# Estimates from a network trained on simulations for known or invented materials

According to ML-r2SCAN+rVV10, the TaNi3 (010)/NiS (11-20) interface (remark: this method failed a lab check) has a work of separation of 3.45 J/m².

According to ML-r2SCAN+rVV10, the t-HfO2 (100)/LiNbO2 (0001) interface (remark: this method failed a lab check) has a work of separation of 1.65 J/m².

At the ML-r2SCAN+rVV10 level, P4/mbm Hf3Ge2(100) on Ia-3 Sc2O3(100) (remark: this method failed a lab check) shows a work of separation of 2.28 J/m².

At the ML-r2SCAN+rVV10 level, the K3OI (100)/Li2O (111) interface (remark: this method failed a lab check) shows a work of separation of 0.62 J/m².

At the ML-r2SCAN+rVV10 level, the Ir4Si5 (100)/Au (111) interface, fit 3 (remark: this method failed a lab check) shows a work of separation of 2.52 J/m².

At the ML-r2SCAN+rVV10 level, the cubic ZnS (100)/Ge (110) interface (remark: this method failed a lab check) shows a work of separation of 1.26 J/m².

According to ML-r2SCAN+rVV10, the Sr3Ti2O7 (001)/BiTi8O7 (010) interface (remark: this method failed a lab check) has a work of separation of 1.59 J/m².

According to ML-r2SCAN+rVV10, the ErMg (100)/Bi2SiO5 (110) interface (remark: this method failed a lab check) has a work of separation of 4.37 J/m².

According to ML-r2SCAN+rVV10, the Sn (100)/Te (10-10) interface (remark: this method failed a lab check) has a work of separation of 0.55 J/m².

According to ML-r2SCAN+rVV10, the ScRh3 (111)/Ge2Sb2Te5 (0001) interface (remark: this method failed a lab check) has a work of separation of 1.93 J/m².

At the ML-r2SCAN+rVV10 level, I-42d AgAlS2(103) on F-43m BN(110) (remark: this method failed a lab check) shows a work of separation of 0.68 J/m².

At the ML-r2SCAN+rVV10 level, the CoGa (110)/Sr3Ti2O7 (001) interface (remark: this method failed a lab check) shows a work of separation of 0.74 J/m².

At the ML-r2SCAN+rVV10 level, Pnma SrNbO3(100) on Pnma TaVO5(010) (remark: this method failed a lab check) shows a work of separation of 2.30 J/m².

According to ML-r2SCAN+rVV10, the PtAs2 (100)/Mo2C (111) interface (remark: this method failed a lab check) has a work of separation of 3.16 J/m².

At the ML-r2SCAN+rVV10 level, the NbP (001)/GaGeTe (0001) interface (remark: this method failed a lab check) shows a work of separation of 1.61 J/m².

At the ML-r2SCAN+rVV10 level, the Ir (111)/BaSnO3 (100) interface (remark: this method failed a lab check) shows a work of separation of 2.01 J/m².

According to ML-r2SCAN+rVV10, the tetragonal PbTiO3 (100)/TmNiSb (100) interface (remark: this method failed a lab check) has a work of separation of 1.74 J/m².

At the ML-r2SCAN+rVV10 level, the MoP (10-11)/AlGaN2 (100) [wurtzite (11-20)] interface (remark: this method failed a lab check) shows a work of separation of 2.29 J/m².

At the ML-r2SCAN+rVV10 level, Pna21 MgSiN2(100) on P-3m1 SnS2(0001) (remark: this method failed a lab check) shows a work of separation of 0.50 J/m².

At the ML-r2SCAN+rVV10 level, P6/mmm AlB2(0001) on Pnma GeSe(100), fit 2 (remark: this method failed a lab check) shows a work of separation of 0.72 J/m².

According to ML-r2SCAN+rVV10, the ZrSe3 (001)/CoAl2O4 (100) interface (remark: this method failed a lab check) has a work of separation of 0.48 J/m².

At the ML-r2SCAN+rVV10 level, the Cu2ZnSnS4 (001)/ZnO (11-20) interface (remark: this method failed a lab check) shows a work of separation of 1.32 J/m².

At the ML-r2SCAN+rVV10 level, Fm-3m PbS(100) on Pbcn MgNb2O6(010) (remark: this method failed a lab check) shows a work of separation of 0.63 J/m².

At the ML-r2SCAN+rVV10 level, the tetragonal YSi2 (001)/RbHoO2 (0001) interface (remark: this method failed a lab check) shows a work of separation of 0.34 J/m².

At the ML-r2SCAN+rVV10 level, the Cu3Al (001)/SrTl (100) interface, fit 2 (remark: this method failed a lab check) shows a work of separation of 1.92 J/m².

At the ML-r2SCAN+rVV10 level, Fm-3m MgO(100) on Cmce P(010) (remark: this method failed a lab check) shows a work of separation of 0.43 J/m².

According to ML-r2SCAN+rVV10, the TiAl3 (112)/MoSe2 (0001) interface (remark: this method failed a lab check) has a work of separation of 0.70 J/m².

At the ML-r2SCAN+rVV10 level, P63/mmc MoSe2(0001) on F-43m GaSb(110) (remark: this method failed a lab check) shows a work of separation of 0.23 J/m².

At the ML-r2SCAN+rVV10 level, the AgLaOS (001)/TaSi2 (0001) interface (remark: this method failed a lab check) shows a work of separation of 2.02 J/m².

According to ML-r2SCAN+rVV10, I4/mmm Bi2O2Te(112) on Fm-3m Li2O(111) (remark: this method failed a lab check) has a work of separation of 0.59 J/m².

At the ML-r2SCAN+rVV10 level, P63/mmc Ru(0001) on Cmc21 Si2N2O(110), fit 2 (remark: this method failed a lab check) shows a work of separation of 2.25 J/m².

According to ML-r2SCAN+rVV10, R-3m KBiS2(10-14) on I-42d CuGaS2(110) (remark: this method failed a lab check) has a work of separation of 0.59 J/m².